Predictions of a model fitted to DFT:

- SnIn2ThCl8 (Pmmm): ML-r2SCAN with spin–orbit coupling magnitude of the valence-band spin splitting 0.00 meV